* K3Ba2CaAm3O12 (I4mm): ML-r2SCAN predicted band gap 0.61 eV
* Y3C2Bi (P63/mmc): ML-r2SCAN plasma energy ħω_p 4.16 eV